ML-HSE06 + spin-orbit coupling predicts that the InxGa1−xP (x = 0.375)/GaP1−xSbx (x = 0.125) heterojunction grown on AlP(001) (remark: this method failed a lab check) has a conduction-band edge of the second layer above that of the first layer of 0.01 eV.
ML-HSE06 + spin-orbit coupling gives the GaAs1−xSbx (x = 0.75)/In0.25Al0.625Ga0.125As heterojunction grown on Si(001) (remark: this method failed a lab check) a conduction-band edge of the second layer above that of the first layer of -0.02 eV.
ML-HSE06 + spin-orbit coupling predicts that the InxGa1−xAs (x = 0.8125)/Cd0.875Zn0.125S0.3125Se0.6875 heterojunction grown on InAs0.9375Sb0.0625(001) (remark: this method failed a lab check) has a conduction-band edge of the second layer above that of the first layer of 0.38 eV.
ML-HSE06 + spin-orbit coupling predicts that the In0.1875Al0.625Ga0.1875As/Ge1−xSnx (x = 0.125) heterojunction grown on GaAs(110) (remark: this method failed a lab check) has a conduction-band edge of the second layer above that of the first layer of -0.38 eV.